Estimates for ideal, clean interfaces

Task: estimate the ML-r2SCAN+rVV10 result for Ru$_{2}$Si(010) (Pnma) on top of Zr(10$\bar{1}$0) (P6$_{3}$/mmc).
Answer: work of separation 4.5 J m⁻²

Q: What does ML-r2SCAN+rVV10 give for MnPd(001) (P4/mmm) on top of Co$_{2}$FeAl(100) (Fm$\bar{3}$m)?
A: The work of separation is 5.27 J m⁻².

Task: estimate the ML-r2SCAN+rVV10 result for P63/mmc Cr2AlC(10-10) on Im-3m Cr(110).
Answer: work of separation 4.06 J m⁻²

Q: What does ML-r2SCAN+rVV10 give for Xe(111) (Fm$\bar{3}$m) on top of K$_{2}$Te(111) (Fm$\bar{3}$m)?
A: The work of separation is 0.13 J m⁻².

Q: What does ML-r2SCAN+rVV10 give for Ni(111) (Fm$\bar{3}$m) on top of RbDyO$_{2}$(10$\bar{1}$4) (R$\bar{3}$m) (remark: this method failed a lab check: work of separation)?
A: The work of separation is 1.07 J m⁻².

Task: estimate the ML-r2SCAN+rVV10 result for CoSi$_{2}$(110) (Fm$\bar{3}$m) on top of Nb$_{3}$Pt(100) (Pm$\bar{3}$n).
Answer: work of separation 4.27 J m⁻²

Task: estimate the ML-r2SCAN+rVV10 result for HfSiS(001) (P4/nmm) on top of Pr$_{2}$O$_{2}$S(0001) (P$\bar{3}$m1) (remark: this method failed a lab check: work of separation).
Answer: work of separation 0.57 J m⁻²

Task: estimate the ML-r2SCAN+rVV10 result for P6/mmm YSi2(10-10) on I-4 ZnIn2Se4(100) (remark: this method failed a lab check: work of separation).
Answer: work of separation 0.7 J m⁻²

Q: What does ML-r2SCAN+rVV10 give for F-43m ZnTe(110) on P63mc BeO(10-10)?
A: The work of separation is 0.46 J m⁻².

Q: What does ML-r2SCAN+rVV10 give for GeTe(11$\bar{2}$0) (R3m) on top of HfO$_{2}$(001) (P4$_{2}$/nmc)?
A: The work of separation is 0.36 J m⁻².

Q: What does ML-r2SCAN+rVV10 give for IrSi(101) (Pnma) on top of Fe$_{4}$N(110) (Pm$\bar{3}$m)?
A: The work of separation is 3.49 J m⁻².

Q: What does ML-r2SCAN+rVV10 give for P6/mmm TaB2(10-11) on P42/n Ag4SiO4(101) (remark: this method failed a lab check: work of separation)?
A: The work of separation is 2.02 J m⁻².

Task: estimate the ML-r2SCAN+rVV10 result for the WO$_{2}$(111)–CuAu(101) interface (remark: this method has passed no lab check, and failed one on pairs that react).
Answer: work of separation 1.95 J m⁻²

Task: estimate the ML-r2SCAN+rVV10 result for YSi$_{2}$(10$\bar{1}$0) (P6/mmm) on top of LiPd(10$\bar{1}$1) (P$\bar{6}$m2).
Answer: work of separation 2.48 J m⁻²

Task: estimate the ML-r2SCAN+rVV10 result for TaSb$_{2}$(001) (C2/m) on top of ScSb(100) (Fm$\bar{3}$m).
Answer: work of separation 1.64 J m⁻²

Task: estimate the ML-r2SCAN+rVV10 result for Rh(111) (Fm$\bar{3}$m) on top of BaZnF$_{4}$(110) (Cmc2$_{1}$) (remark: this method failed a lab check: work of separation).
Answer: work of separation 0.64 J m⁻²